Surrogate-model predictions (not calculations).

1. SrBaH2I2 (space group No. 99): ML-r2SCAN+rVV10 shifted to the HSE06 gap Δn(λ → ∞) 0.0069
2. CuBe14ZnO16 (space group Pmmm): ML-r2SCAN shifted to the HSE06 gap Δn(λ → ∞) 0.073
3. C15H17CuN5Se (space group No. 4): ML-r2SCAN+rVV10 shifted to the HSE06 gap Δn(λ → ∞) 0.195
4. Na2SrNbO(PO4)2 (space group No. 62): ML-r2SCAN+U shifted to the HSE06 gap Δn(λ → ∞) 0.064
5. Cs2PuMg14Ni7I48 (space group P-31m): ML-r2SCAN+U+rVV10 shifted to the HSE06 gap Δn(λ → ∞) 0.035
6. ZnCd4O5 (space group I4/m): ML-r2SCAN shifted to the HSE06 gap Δn(λ → ∞) 0.0106
7. B5AlMo4O15 (space group P1): ML-r2SCAN+U shifted to the HSE06 gap Δn(λ → ∞) 0.072
8. C6H10Cl6O2 (space group No. 14): ML-r2SCAN+rVV10 shifted to the HSE06 gap Δn(λ → ∞) 0.090
9. SbI5F6 (space group No. 2): ML-r2SCAN+rVV10 shifted to the HSE06 gap Δn(λ → ∞) 0.91
10. radium indium oxide RaIn2O4 (space group No. 62): ML-r2SCAN shifted to the HSE06 gap Δn(λ → ∞) 0.030
11. C20H20MnS6O10 (space group No. 2): ML-r2SCAN+rVV10 shifted to the HSE06 gap Δn(λ → ∞) 0.34
12. KMn2V2O7Cl (space group No. 28): ML-r2SCAN+U shifted to the HSE06 gap Δn(λ → ∞) 0.068
13. HfO(SO3) (space group No. 46): ML-r2SCAN shifted to the HSE06 gap Δn(λ → ∞) 0.136
14. Ba4OF6 (space group No. 19): ML-r2SCAN shifted to the HSE06 gap Δn(λ → ∞) 0.0044
15. Rb2HCl (space group No. 63): ML-r2SCAN+rVV10 shifted to the HSE06 gap Δn(λ → ∞) 0.0098
16. ZnF2 (zinc fluoride) (space group No. 136): ML-r2SCAN+U shifted to the HSE06 gap Δn(λ → ∞) 0.0177
17. manganese tungsten oxide Mn2WO5 (space group No. 62): ML-r2SCAN shifted to the HSE06 gap Δn(λ → ∞) 0.060
18. Ba8GaSbMo2O18 (space group Cm): ML-r2SCAN shifted to the HSE06 gap Δn(λ → ∞) 0.033
19. Mg2MnSbO6 (space group No. 1): ML-r2SCAN+U shifted to the HSE06 gap Δn(λ → ∞) 0.123
20. potassium rubidium chromium hydride K3RbCr2H10 (space group No. 123): ML-r2SCAN shifted to the HSE06 gap Δn(λ → ∞) 0.0091
21. CsRbB4F14 (space group No. 32): ML-r2SCAN shifted to the HSE06 gap Δn(λ → ∞) 0.0020
22. radium americium tantalum oxide Ra2AmTaO6 (space group No. 12): ML-r2SCAN+U shifted to the HSE06 gap Δn(λ → ∞) 0.0151
23. Cs5Rb3Na3Fe2As5 (space group P-1): ML-r2SCAN+rVV10 shifted to the HSE06 gap Δn(λ → ∞) 0.245
24. CuRuBr2F4 (space group No. 12): ML-r2SCAN+rVV10 shifted to the HSE06 gap Δn(λ → ∞) 0.59
25. Na2TeO3 (sodium tellurite) (space group No. 50): ML-r2SCAN+rVV10 shifted to the HSE06 gap Δn(λ → ∞) 0.143
26. Rb3GdMgHfO6 (space group C2): ML-r2SCAN shifted to the HSE06 gap Δn(λ → ∞) 0.049
27. cesium zirconium oxide Cs4ZrO4 (space group No. 2): ML-r2SCAN shifted to the HSE06 gap Δn(λ → ∞) 0.0190
28. AmAtF (space group No. 123): ML-r2SCAN+rVV10 shifted to the HSE06 gap Δn(λ → ∞) 0.093
29. AgBiScNbO6 (space group No. 62): ML-r2SCAN shifted to the HSE06 gap Δn(λ → ∞) 0.049
30. calcium tantalum vanadium oxide Ca2TaVO6 (space group No. 11): ML-r2SCAN+U shifted to the HSE06 gap Δn(λ → ∞) 0.065
31. Mn5NiSb2O12 (space group No. 12): ML-r2SCAN+U shifted to the HSE06 gap Δn(λ → ∞) 0.080
32. C14F15N3O3 (space group No. 2): ML-r2SCAN+rVV10 shifted to the HSE06 gap Δn(λ → ∞) 0.42